Predictions of a model fitted to DFT for materials that may not exist:

ML-r²SCAN run on Ga₃LaCa (space group Pmma) finished: solar absorptance of an opaque sample = 49.6 %
ML-r²SCAN run on TiHfSbP (space group Pma2) finished: solar absorptance of an opaque sample = 47.6 %
ML-r²SCAN run on Sr₂U (space group P6/mmm) finished: solar absorptance of an opaque sample = 41.2 %
ML-r²SCAN run on Pt₈RhNi₂ (space group P1̄) finished: solar absorptance of an opaque sample = 24.8 %
ML-r²SCAN run on Pd₄LaGe (space group Pmma) finished: solar absorptance of an opaque sample = 41.9 %
ML-r²SCAN run on BaIrPdGe2 (space group P-3m1) finished: solar absorptance of an opaque sample = 47.3 %
ML-r²SCAN run on RuIr5Si4 (space group C2/m) finished: solar absorptance of an opaque sample = 43.5 %
ML-r²SCAN run on Cu2Co4GaP (space group R-3m) finished: solar absorptance of an opaque sample = 43.3 %